## NiP2Ir3Pt6 (P4/mmm), (113) surface
ML-RPBE results
adsorption energy of H by RPBE: -0.47 eV